Values estimated by a neural network.

Calculations on the interface of Ba₀.₅Pb₀.₅Hf₀.₂₅Ge₀.₇₅O₃ with Ba₀.₅Ca₀.₅Sn₀.₇₅Ti₀.₂₅O₃, strained to Sr₀.₅Ca₀.₅HfO₃ (001) with an ML model of a dielectric-dependent hybrid with spin–orbit coupling (remark: this method failed a lab check) yield a valence band offset of Ba₀.₅Pb₀.₅Hf₀.₂₅Ge₀.₇₅O₃ with respect to Ba₀.₅Ca₀.₅Sn₀.₇₅Ti₀.₂₅O₃ of 0.87 eV.

Calculations on the Sc₇Pd₄O₉ (10-1) surface (#5) with ML-r²SCAN yield a work function Φ of 3.58 eV.

With ML-r²SCAN, we obtain for KNa₅Be₈O₁₁ (#2) (at T = 300 K) an isotopically pure κph of 1.75 W/m·K.

Calculations on the Bi₂O₂S (001) surface (#139) with ML-RPBE yield a RPBE Ead(CH₃) of 1.62 eV.

With an ML model of the study of a defect (r²SCAN+rVV10, against HSE06's band edges), we obtain for Mgᵢ in BAs (#216) (remark: further charges may be stable) a defect formation energy (DFE) with EF at the center of the band gap, under defect-favoring growth conditions of 5.03 eV.

Calculations on Gd₈Sc₇CrO₂₄ (#2) with ML-HSE yield a predicted band-gap energy of 5.18 eV.

With ML-r²SCAN+rVV10 with HSE06 band edges, we obtain for single-layer PbI₂ contacted by VTe₂ (remark: this method failed a lab check) an electron Schottky barrier of 0.61 eV.

With ML-r²SCAN, we obtain for neutral V_Sr in SrIrIn₄ (#51) (strontium-rich environment) a defect formation enthalpy ΔHf of 2.67 eV.

Calculations on a Sb(01-15) [R-3m]/RbCl(110) [Fm-3m] stack with ML-r²SCAN+rVV10 (remark: this method failed a lab check) yield an interfacial work of separation of 0.21 J m⁻².

With ML-r²SCAN, we obtain for Fe₃CoSi₄ (#144) a formation energy per atom of -0.36 eV per atom.

Calculations on amorphous Si15Ge8Ga9Te68 with ML-r²SCAN+D3 (remark: a learned potential made the glass) yield a formation energy of -0.02 eV per atom.

Calculations on MgTi on amorphous Al2O3 with ML-r²SCAN (remark: a learned potential made the glass) yield an unrelaxed work of adhesion of 1.92 J m⁻².

Calculations on the interface between CuRu and a-HfO₂ with ML-r²SCAN (remark: a learned potential made the glass; this method failed a lab check) yield an effective gate work function φm,eff of 4.14 eV.

With ML-r²SCAN, we obtain for Y₈VRuRh₂ (#10) a bare plasma frequency ωpl of 1.82 eV.

Calculations on YTaNi₂Sn₂ (#31) with ML-HSE yield a predicted band-gap energy of 0.51 eV.

Calculations on the Mn₁₆TiSi₁₅O₄₈ (11-1) surface (#1) with ML-r²SCAN+U yield a specific surface energy of 0.85 J m⁻².

Calculations on the interface of Hg₀.₆₈₇₅Zn₀.₃₁₂₅S₀.₅Te₀.₅ with GaSb, strained to In₀.₅Al₀.₅Sb (001) with ML-HSE06 with spin–orbit coupling (remark: this method failed a lab check) yield a conduction band offset of GaSb with respect to Hg₀.₆₈₇₅Zn₀.₃₁₂₅S₀.₅Te₀.₅ of 0.61 eV.

Calculations on the (001) surface of La2Rh4GaGe3 (P4mm) with ML-r²SCAN yield a specific surface energy of 1.19 J m⁻².

With ML-HSE06 with spin–orbit coupling, we obtain for In0.625Ga0.375As0.75Sb0.25/Al0.4375Ga0.5625As0.5Sb0.5 on InSb(001) (remark: this method failed a lab check) a conduction band offset of Al₀.₄₃₇₅Ga₀.₅₆₂₅As₀.₅Sb₀.₅ with respect to In₀.₆₂₅Ga₀.₃₇₅As₀.₇₅Sb₀.₂₅ of 0.63 eV.

Calculations on a SrBi₂O₄(100) [C2/m]/HfIr₃(111) [Pm-3m] stack with ML-r²SCAN+rVV10 (remark: this method failed a lab check) yield an interfacial work of separation of 1.46 J m⁻².

With ML-r²SCAN with HSE06's shift, we obtain for amorphous Ta54B30Ti16 oxide (remark: a learned potential made the glass; this method failed a lab check) a predicted Tauc optical gap of 4.51 eV.

With ML-r²SCAN+rVV10 with HSE06 band edges, we obtain for Bi₂Te₂S(0001) [R-3m] on a Ge(111) [Fd-3m] substrate a valence band offset of Bi₂Te₂S with respect to Ge of -0.78 eV.

With an ML model of the study of adsorption in HSE06+D4 (starting from r²SCAN's structures), we obtain for the (100) surface of InNb3O9 (C2/c) an energy of adsorption of OH from the D4-corrected HSE06 hybrid functional of 1.70 eV.

With an ML model of a dielectric-dependent hybrid with spin–orbit coupling, we obtain for the interface of PbHfO₃ with SrSn₀.₅Zr₀.₅O₃, strained to PbHfO₃ (001) (remark: this method failed a lab check) a conduction band offset of SrZr₀.₅Sn₀.₅O₃ with respect to PbHfO₃ of 1.77 eV.

Calculations on AcPaH₆C₇S₈ (#26) with ML-HSE06 with spin-orbit coupling yield a predicted band-gap energy of 2.41 eV.

Calculations on the interface of LaScO₃ with Ba₀.₅Pb₀.₅Zr₀.₅Ge₀.₅O₃, strained to Ba₀.₅Pb₀.₅Zr₀.₅Ge₀.₅O₃ (001) with an ML model of a dielectric-dependent hybrid with spin–orbit coupling (remark: this method failed a lab check) yield a conduction band offset of Ba₀.₅Pb₀.₅Zr₀.₅Ge₀.₅O₃ with respect to LaScO₃ of -1.28 eV.

With ML-r²SCAN, we obtain for the BaAcCrO₄ (100) surface (#107) an E_vac − E_VBM of 2.82 eV.

With ML-r²SCAN with HSE06 band edges, we obtain for N on Se's site in Zn3SeS2 (Cc) (in the growth that favours it most) (remark: further charges may be stable) a formation energy with the Fermi level at midgap of 1.63 eV.

Calculations on Cs3Cr2I6Br3 (P-4) with ML-HSE yield a predicted band-gap energy of 1.90 eV.

Calculations on single-layer PdSe₂ contacted by Pt(111) with ML-r²SCAN+rVV10 with HSE06 band edges (remark: this method failed a lab check) yield an electron Schottky barrier of 1.05 eV.

Calculations on a single Pd ↔ Ti site swap in Ti₃Pd₅ (#55) (charge: 0) with ML-r²SCAN yield a close anti-site pair energy of 0.70 eV.

With ML-r²SCAN, we obtain for Lu₂Sn₂O₇ (#187) (temperature: 300) a mean κ_lat at 300 K with no phonon–isotope scattering (r2SCAN phonon BTE) of 4.0 W/m·K.